ML-r2SCAN+rVV10 with HSE06 band edges gives Sb(0001) on LiYF4(101) (scheelite structure) an electron barrier of 4.5 eV. ML-DFT-r2SCAN predicts that hexagonal NaHf<sub>2</sub>Ir<sub>3</sub> [#187] has a predicted band gap of 0.0 eV.